Surrogate-model predictions

surrogate r2SCAN+rVV10 predicts that a film of pyrochlore Bi2Ru2O7(111) on trigonal TiSe2(0001) has a work of separation of 0.87 J/m².